## AcCo2Si2 (C2/m)
ML-DFT-r2SCAN results
shear modulus μ: 55 GPa

## Ti4Ir3 (I4/mmm)
ML-DFT-r2SCAN results
shear modulus μ: 85 GPa

## Ac4Pt3Te (Amm2)
ML-DFT-r2SCAN results
shear modulus μ: 22.9 GPa

## CaNiO$_{2}$ (#141)
ML-DFT-r2SCAN results
shear modulus μ: 86 GPa